Machine-learning estimates, not calculations

Within estimated r²SCAN+rVV10, a Cu3Au (111) [Pm-3m]/WSi2 (110) [I4/mmm] stack is found to have a separation work of 3.3 J m⁻².
Within estimated r²SCAN+rVV10, an IrF3 (10-11) [R-3c]/PtS (110) [P4_2/mmc] stack is found to have a separation work of 1.5 J m⁻².
an AlB2 (10-11) [P6/mmm]/Cr5B3 (101) [I4/mcm] stack was studied in estimated r²SCAN+rVV10, where its separation work equals 4.6 J m⁻².
a MoO2 (101) [P4_2/mnm]/SiO2 (101) [I-42d] stack was studied in estimated r²SCAN+rVV10 (remark: this method failed a lab check: work of separation), where its separation work equals 2.8 J m⁻².
P63/mmc Hf(0001) on Pnma CsPbBr3(010) was studied in estimated r²SCAN+rVV10 (remark: this method failed a lab check: work of separation), where its separation work equals 1.9 J m⁻².
Within estimated r²SCAN+rVV10, Pnma Sb2S3(100) on Fm-3m Na2Se(110) is found to have a separation work of 0.3 J m⁻².
Zn(0001) on SrF2(111) (fluorite structure) was studied in estimated r²SCAN+rVV10 (remark: this method failed a lab check: a work of adhesion's change between two substrates), where its ideal work of separation (W_sep) equals 0.3 J m⁻².
Within estimated r²SCAN+rVV10, P213 RhSi(100) on I4/mmm NbGa3(101) is found to have a separation work of 2.8 J m⁻².
Within estimated r²SCAN+rVV10, a ZrGe (010) [Pnma]/BaI2 (100) [Pnma] stack (remark: this method failed a lab check: work of separation) is found to have a separation work of 0.6 J m⁻².
the LiYF4 (112)–Ga (010) interface was studied in estimated r²SCAN+rVV10 (remark: this method failed a lab check: a work of adhesion's change between two substrates), where its ideal work of separation (W_sep) equals 0.3 J m⁻².
Within estimated r²SCAN+rVV10, a NbGa3 (001) [I4/mmm]/ZrRh3 (110) [Pm-3m] stack is found to have a separation work of 4.3 J m⁻².
a Mo (110) [Im-3m]/As (0001) [R-3m] stack was studied in estimated r²SCAN+rVV10, where its separation work equals 2.2 J m⁻².
a NbTe4 (110) [P4/mcc]/MoTe2 (0001) [P6_3/mmc] stack was studied in estimated r²SCAN+rVV10 (remark: this method failed a lab check: work of separation), where its separation work equals 0.2 J m⁻².
Within estimated r²SCAN+rVV10, a K (111) [Im-3m]/VIr3 (100) [Pm-3m] stack is found to have a separation work of 1.5 J m⁻².
a NbPd3 (112) [I4/mmm]/BaAg5 (10-10) [P6/mmm] stack was studied in estimated r²SCAN+rVV10, where its separation work equals 2.3 J m⁻².
an YAg (110) [Pm-3m]/Mo3Te4 (10-11) [R-3] stack was studied in estimated r²SCAN+rVV10, where its separation work equals 1.8 J m⁻².
a Zn2V2O7 (021) [C2/m]/RbIO3 (11-20) [R3m] stack was studied in estimated r²SCAN+rVV10, where its separation work equals 0.6 J m⁻².
Within estimated r²SCAN+rVV10, a HfW2 (110) [Fd-3m]/Sr3P2O8 (01-12) [R-3m] stack (remark: this method failed a lab check: work of separation) is found to have a separation work of 1.7 J m⁻².
a NiSi (001) [Pnma]/Y2C (0001) [R-3m] stack was studied in estimated r²SCAN+rVV10, where its separation work equals 2.9 J m⁻².
Within estimated r²SCAN+rVV10, a PdSb2 (100) [Pa-3]/CrSi2 (10-10) [P6_222] stack (remark: this method failed a lab check: work of separation) is found to have a separation work of 2.1 J m⁻².
Within estimated r²SCAN+rVV10, a Ta2O5 (100) [C2/c]/Zn2PN3 (100) [Cmc2_1] stack is found to have a separation work of 1.9 J m⁻².
Within estimated r²SCAN+rVV10, a RhSi (110) [P2_13]/Ag3Sn (100) [Pmmn] stack is found to have a separation work of 1.8 J m⁻².
Within estimated r²SCAN+rVV10, a NaI (100) [Fm-3m]/BaTiO3 (100) [P4mm] stack is found to have a separation work of 0.4 J m⁻².
Within estimated r²SCAN+rVV10, Ni(111) on Sb2O3(100) (valentinite structure) (remark: this method failed a lab check: a work of adhesion's change between two substrates) is found to have an ideal work of separation (W_sep) of 0.8 J m⁻².